{"formula": "calcium-ferrite-type CaV2O4", "xc": "ML-r2SCAN meta-GGA", "largest atomic moment [μB]": 1.40}
{"formula": "AuPtAg2", "sg": "I4/mmm", "xc": "ML-r2SCAN meta-GGA", "resistivity times mean free path [×10⁻¹⁶ Ω m²]": 10.6}
{"formula": "PuRe2Si2", "sg": "I4/mmm", "xc": "ML-r2SCAN meta-GGA", "resistivity times mean free path [×10⁻¹⁶ Ω m²]": 18.9}
{"formula": "Ca7Hf7Cu2O22", "sg": "Pnma", "xc": "ML-r2SCAN + spin-orbit coupling", "conduction spin splitting coefficient α [eV Å]": 0.0000}
{"formula": "CsNaN2O6", "sg": "P-1", "case": "(010) surface", "xc": "ML-r2SCAN meta-GGA", "filled surface states above valence top [eV]": 0.285}
{"formula": "Al4ZnCuIr2", "sg": "Imm2", "xc": "ML-r2SCAN meta-GGA", "reflectance (633 nm) [%]": 51.5}
{"formula": "HgxCd1−xTe (x = 0.625)/Hg0.6875Cd0.125Mg0.1875S0.0625Te0.9375 interface, pseudomorphic on CdTe(001)", "xc": "ML-HSE06 + spin-orbit coupling", "estimated first layer's gap [eV]": 0.169}
{"formula": "Li2CaAs4O12", "sg": "Pnma", "xc": "ML-r2SCAN shifted to the HSE06 gap", "estimated onset above band gap [eV]": 0.459}